Crystal; Space group; System; Method; Remark; Result
film of Rh2Ge on AlGaAs2(001); -; -; ML-r²SCAN; -; areal energy density of the interface 0.73 J/m²
Hf4B2AsTe; Pm, monoclinic; -; ML-GGA-PBEsol; -; ΔH_f -0.83 eV/atom
Al7InLa8O24; Pm-3m, cubic; -; ML-r²SCAN; -; static k value 36.9
UCs4Cl7; C2/m, monoclinic; -; ML-r2SCAN+U; -; bulk modulus 14.3 GPa
interface of Cd0.5625Zn0.4375Se with Hg0.6875Cd0.1875Mg0.125S0.875Se0.125, coherently strained to (001)-oriented GaAs; -; -; ML-HSE06+SOC; this method failed a lab check; VBM of Zn0.4375Cd0.5625Se relative to Hg0.6875Cd0.1875Mg0.125S0.875Se0.125 0.14 eV
Sn2Mg6Rb3CsP8; R3, rhombohedral; temp. 300 K; ML-r²SCAN; -; isotopically pure lattice thermal conductivity 1.85 W m⁻¹ K⁻¹
bilayer ThTe2I2; -; -; ML-r2SCAN+rVV10; this method failed a lab check; work of separation W_sep 0.214 J/m²
W3CrCa2F15; P-1, triclinic; -; ML-HSE; -; optical dielectric constant 2.32